- Ti7Ca16GeS4O28 [C2/c]: ML-r2SCAN high-frequency relative permittivity 4.57
- AlCd2AgTe4 [Cm]: ML-r2SCAN r2SCAN high-frequency relative permittivity 7.68
- Am2S2O7 [I41/a]: ML-HSE06 high-frequency relative permittivity 3.58
- Zr3SiO8 [P-43m]: ML-HSE06 high-frequency relative permittivity 4.39
- CrLaSbO6 [Cc]: ML-HSE06 high-frequency relative permittivity 4.22
- LaTa2NbN6 [Cm]: ML-r2SCAN r2SCAN high-frequency relative permittivity 10.2
- GdNaGe28Se6S24 [P-1]: ML-HSE06 high-frequency relative permittivity 9.8
- LaBiO4 [P-421m]: ML-r2SCAN r2SCAN high-frequency relative permittivity 5.15
- UVO11AsTe [P-1]: ML-r2SCAN r2SCAN high-frequency relative permittivity 3.87
- Ni2HfO4 [Pnma]: ML-r²SCAN+U and HSE06 high-frequency relative permittivity 4.54
- WSnTiO7 [P-1]: ML-r2SCAN high-frequency relative permittivity 5.14
- LaScO3 (lanthanum scandate) [Pnma]: ML-HSE06 high-frequency relative permittivity 4.29
- La2W3O12 [Pbcn]: ML-HSE06, on the structure from r²SCAN+U high-frequency relative permittivity 2.64
- Nb2Ca3O8 [R-3m]: ML-r2SCAN r2SCAN high-frequency relative permittivity 3.51
- Cs2C2O4 (cesium oxalate) [P21/c]: ML-HSE06 high-frequency relative permittivity 2.40
- BaSrH2Se2Cl2 [R-3]: ML-r2SCAN r2SCAN high-frequency relative permittivity 3.18